Q: What does ML-HSE06 give for the (111) surface of Rb4TeH4S3O16 in P-1 (from the bulk band edges)?
A: The VBM depth below vacuum is 7.15 eV.

Q: What does ML-r2SCAN+rVV10 give for MgB9N(0001) on a Sc2S3(001) substrate (remark: this method failed a lab check)?
A: The ideal work of separation is 1.22 J/m2.

Q: What does ML-r2SCAN+rVV10 with HSE06 band edges give for OsSb2(010) grown on BP(110)?
A: The barrier height for holes going from the film to the substrate is -0.28 eV.

Task: estimate the ML-r2SCAN+rVV10 result for KLaS2(10-14) on a cubic GeTe(100) substrate (remark: this method failed a lab check).
Answer: ideal work of separation 0.59 J/m2

Q: What does ML-r2SCAN+rVV10 give for the Os(0001)–Si2N2O(110) (sinoite type) interface (remark: this method failed a lab check)?
A: The ideal work of separation is 2.12 J/m2.

Q: What does ML-HSE06 with spin–orbit coupling give for an InAlAs (In content 68.75%)/AlAsP (P content 50%) heterostructure grown on Si0.25Ge0.75(001) (remark: this method failed a lab check)?
A: The barrier height for electrons going from the first layer to the second layer is 0.02 eV.

Task: estimate the ML-r2SCAN+rVV10 result for amorphous Ti33Sb15Te52 (remark: a learned potential made the glass).
Answer: E 37.3 GPa

Task: estimate the ML-r2SCAN+rVV10 result for Ca8AgBi5 in R-3.
Answer: shear elastic modulus 18.9 GPa

Q: What does ML-r²SCAN give for Tb3GaTe2 in Immm?
A: The electron-phonon resistivity at 300 K is 33.5 μΩ cm.

Task: estimate the ML-r²SCAN result for TlTaS3 in Pnma.
Answer: Tr(κ_L)/3 of the isotopically pure material at 300 K (BTE, r2SCAN functional) 1.05 W m⁻¹ K⁻¹

Task: estimate the ML-r2SCAN+rVV10 result for monolayer PdSe2 on Ir(100).
Answer: unrelaxed work of separation W_sep 3.36 J/m2

Q: What does an ML model of a dielectric-dependent hybrid with spin–orbit coupling give for a KTa0.5Sb0.5O3/NaTaO3 heterostructure grown on LaInO3(001) (remark: this method failed a lab check)?
A: The barrier height for holes going from the first layer to the second layer is -0.27 eV.